Compound; Space group; System; Method; Remark; Result
(0 0 1) Ag2MgSiS4 surface; I-42m, #121; -; ML-r²SCAN+rVV10; -; ionization potential 5.26 eV
ordered WSe1.5S0.5; R3m, #160; Re atom occupying a W lattice site (Re_W), in the growth limit that most favours this defect; ML-r²SCAN+rVV10 with HSE06 band edges; further charges may be stable; E_form (EF at midgap) 0.68 eV
Zn5BeTe4Br4; P-42m; -; ML-G0W0 with spin-orbit coupling; -; predicted band-gap energy 3.15 eV
MnNi2Ag2Pt; Cmmm, #65; -; ML-r2SCAN; -; ωp 5.04 eV
V2Ru5AlB2; P-42m; -; ML-r2SCAN; -; ωp 2.92 eV
Cs3Rb3Bi2Se3O3; P213, #198; -; ML-r2SCAN; -; formation energy per atom -1.34 eV atom⁻¹
GdB2/c-BN(001) contact; -; -; ML-r2SCAN; -; areal energy density of the interface 3.29 J m-2
AlSO4·2H2O; P21/c; (001) surface, from the bulk band edges; ML-r2SCAN; -; ionization potential 8.04 eV
(0 1 0) Re4Si7 surface; Cm, #8; -; ML-BEEF-vdW, on RPBE's structures; -; CO adsorption energy (BEEF-vdW) -1.89 eV
Ag5Bi9PS16Cl5; C2, #5; -; ML-HSE06; -; predicted band-gap energy 1.93 eV
(1 1 0) Y2ZnIn3 surface; Pmm2, #25; -; an ML model of the study of adsorption in HSE06+D4 (starting from r²SCAN's structures); -; O adsorption energy (HSE06+D4) -2.03 eV
Ti3TaSe6; R-3, #148; -; ML-r2SCAN; -; shear elastic modulus 49 GPa
a-Mg–Si–Sc–O (18.7 at.% Mg, 15.1 at.% Si, 6.9 at.% Sc and 59.3 at.% O); -; -; ML-r2SCAN; a learned potential made the glass; predicted band gap including tail states 4.30 eV
a-Zn–Al–Sn–Ga–O (15.5 at.% Zn, 11.9 at.% Al, 11 at.% Sn, 2.5 at.% Ga and 59.1 at.% O); -; -; ML-r2SCAN; a learned potential made the glass; low-frequency dielectric constant 12.3
(2 1 1) YPd3Se4 surface; Pm-3n, #223; -; ML-r2SCAN; -; specific surface energy 0.63 J m-2
P-421m AgYTe2(100) on an I4/mmm BaO2(001) substrate; -; -; ML-r²SCAN+rVV10 with HSE06 band edges; -; ΔEv (film relative to the substrate) -0.02 eV
Sc(10-10)/single-layer α-In2Se3 (tetrahedral In down) junction; -; -; ML-r²SCAN+rVV10; -; unrelaxed work of adhesion 6.47 J m-2
RbAg2Se2; R-3m; -; ML-r2SCAN; -; room-temperature resistivity 70 μΩ·cm
InYN2; Pna21, #33; N vacancy (V_N) diffusion, ion charge: -3, path: the easiest; ML-r²SCAN on a learned potential's paths; -; Em 1.39 eV
a-Al–In–O–N (27.3 at.% Al, 17.5 at.% In, 31.5 at.% O and 23.8 at.% N); -; -; ML-r2SCAN; a learned potential made the glass; low-frequency dielectric constant 13.2
(11-20) Ge3N4 surface; R3c, #161; -; ML-r2SCAN; -; specific surface energy 1.92 J m-2
Sn; Fd-3m, #227; dilute Ag impurity; ML-r2SCAN; -; solution energy relative to the elemental solute 0.95 eV
amorphous Mg67Si20Ti13 oxide; -; -; ML-r2SCAN; a learned potential made the glass; energy of formation per atom -2.95 eV atom⁻¹
H21C24N2ClO4; P21, #4; -; ML-r²SCAN+rVV10; -; electron effective mass m* 10.6 m₀